A fitted model's guesses for possibly hypothetical materials:

Calculations on Mn2CuAl in P4/mmm with ML-r²SCAN yield a ħω_p of 3.96 eV. With ML-r2SCAN+rVV10, we obtain for CaZn8Pt6 in R-3 a ħω_p of 4.84 eV. With ML-r²SCAN, we obtain for Ti3Cu in P4/nmm a ħω_p of 3.38 eV. With ML-r²SCAN, we obtain for MnPd12Au8In3 in P3m1 a ħω_p of 4.86 eV. With ML-r²SCAN, we obtain for Hf6In2As in P-62m a ħω_p of 2.99 eV. Calculations on V7Cr4AuF4 in Immm with ML-r²SCAN yield a ħω_p of 2.14 eV. Calculations on Sc8Ti4Co9Ni3 in Cmmm with ML-r²SCAN yield a ħω_p of 2.75 eV. With ML-r²SCAN, we obtain for LaOs2B2 in Fddd a ħω_p of 2.82 eV. Calculations on BaAuRh2Sn in I4mm with ML-r²SCAN yield a ħω_p of 3.13 eV. Calculations on La4GaSnO in Cmcm with ML-r²SCAN yield a ħω_p of 1.99 eV. Calculations on Zr3Ge2C2 in P-3m1 with ML-r²SCAN yield a ħω_p of 4.35 eV. With ML-r²SCAN, we obtain for ScFe5Re2B3 in Immm a ħω_p of 2.41 eV. With ML-r²SCAN, we obtain for La5Pd2W in I4/mcm a ħω_p of 2.27 eV. With ML-r²SCAN, we obtain for Sr2In2GaCuPd7Pt in P-62m a ħω_p of 3.98 eV. Calculations on Y4RhAg in F-43m with ML-r²SCAN yield a ħω_p of 1.27 eV. Calculations on Y5Ni2In4 in Pbam with ML-r²SCAN yield a ħω_p of 2.91 eV.